Machine-learning estimates, not calculations

{"compound": "NiSi2", "space_group": "Fm-3m", "system": "vacancy-assisted Fe on Si sites (with V_Si), fluorite-type", "method": "ML-r2SCAN", "migration barrier [eV]": 1.81}
{"compound": "SiC", "space_group": "F-43m", "system": "0 state of As_int, 3C", "method": "estimated HSE06", "rate-limiting migration barrier [eV]": 1.74}
{"compound": "ZrO2", "system": "Mg(Zr) diffusing via V(Zr) in the -6 charge state, tetragonal", "method": "estimated r2SCAN", "migration barrier [eV]": 2.56}
{"compound": "TiO2", "system": "Fe atom at an interstitial site with charge +4, anatase", "method": "ML-predicted r2SCAN", "migration barrier [eV]": 0.99}
{"compound": "InP", "system": "mobile interstitial Cu [+2], zinc-blende", "method": "ML-predicted HSE06", "diffusion barrier [eV]": 0.86}
{"compound": "YF3", "space_group": "Pnma", "system": "interstitially diffusing Cu in charge state +2, orthorhombic", "method": "ML-predicted r2SCAN", "activation energy for migration [eV]": 1.61}
{"compound": "MgO", "system": "substitutional As on the O sublattice diffusing with a O vacancy [+1], rock-salt", "method": "ML-estimated r2SCAN", "migration energy [eV]": 3.35}
{"compound": "wurtzite AlN", "system": "Re_Al–V_Al complex [-2]", "method": "surrogate r2SCAN", "energy barrier for diffusion (excluding formation) [eV]": 3.03}
{"compound": "HfO2", "system": "N_i with charge -3, monoclinic", "method": "ML-estimated r2SCAN", "migration barrier [eV]": 2.34}
{"compound": "ZnTe", "space_group": "F-43m", "system": "Cr_int(+1), zinc-blende", "method": "estimated HSE06", "migration barrier [eV]": 0.53}